Surrogate-model predictions

ML-estimated r2SCAN+rVV10 run on CuPd(110) on LiCl(001) (remark: this method failed a lab check: a work of adhesion's change between two substrates) finished: work of separation (WoS) = 0.6 J/m²
ML-estimated r2SCAN+rVV10 run on NiAl(110) on ZnTiO3(0001) (remark: this method failed a lab check: a work of adhesion's change between two substrates) finished: work of separation (WoS) = 1.2 J/m²
ML-estimated r2SCAN+rVV10 run on MgWO4(010) (P2/c) on top of CaCrO4(101) (I4_1/amd) finished: work of interfacial separation = 0.7 J/m²
ML-estimated r2SCAN+rVV10 run on ZrRh3(110) (Pm-3m) on top of Ta2B(101) (I4/mcm) finished: work of interfacial separation = 6.5 J/m²
ML-estimated r2SCAN+rVV10 run on LuMg(100) (Pm-3m) on top of Ca(111) (Fm-3m) finished: work of interfacial separation = 1.6 J/m²
ML-estimated r2SCAN+rVV10 run on MgWO4(010) (P2/c) on top of SrGd2O4(001) (Pnma) finished: work of interfacial separation = 1.1 J/m²
ML-estimated r2SCAN+rVV10 run on Im-3 IrAs3(110) on Fm-3m PbS(110) finished: work of interfacial separation = 1.2 J/m²
ML-estimated r2SCAN+rVV10 run on PdCu3(100) (Pm-3m) on top of ZrGe(010) (Pnma) finished: work of interfacial separation = 3.1 J/m²
ML-estimated r2SCAN+rVV10 run on RbI(110) (Fm-3m) on top of Cu3VS4(110) (P-43m) finished: work of interfacial separation = 0.8 J/m²
ML-estimated r2SCAN+rVV10 run on FePt(001) (P4/mmm) on top of Sr3V2O8(01-12) (R-3m) (remark: this method failed a lab check: work of separation) finished: work of interfacial separation = 1 J/m²
ML-estimated r2SCAN+rVV10 run on Fm-3m Al(110) on P42/mnm TaO2(101) finished: work of interfacial separation = 1.8 J/m²
ML-estimated r2SCAN+rVV10 run on ZrW2(100) (Fd-3m) on top of MoO3(100) (Pnma) (remark: this method failed a lab check: work of separation) finished: work of interfacial separation = 4.2 J/m²
ML-estimated r2SCAN+rVV10 run on P42/mnm RuO2(101) on I4/mmm TaNi2(110) finished: work of interfacial separation = 3.7 J/m²
ML-estimated r2SCAN+rVV10 run on Sr(001) on Si-ended CoSi(111) (FeSi structure) (remark: this method has passed no lab check, and failed one on pairs that react) finished: work of separation (WoS) = 2.3 J/m²
ML-estimated r2SCAN+rVV10 run on TiW(111) (Fd-3m) [bcc (111)] on top of Gd2BiO2(001) (I4/mmm) finished: work of interfacial separation = 3.1 J/m²
ML-estimated r2SCAN+rVV10 run on ThTe(110) (Pm-3m) on top of PbTiO3(100) (P4mm) (remark: this method failed a lab check: work of separation) finished: work of interfacial separation = 2.5 J/m²